| compound | symmetry | method | bulk modulus B_0 [GPa] |
|---|---|---|---|
| VHfTm6Ba3S15 | Imm2 | ML-r2SCAN+rVV10 | 64 |
| Mo3Pd5 | Cmmm | ML-r²SCAN | 228 |